Estimates for ideal, clean interfaces

Ti$_2$GaN(0001) with a K(111) overlayer by estimated r2SCAN+rVV10 -> work of separation 1.13 J/m²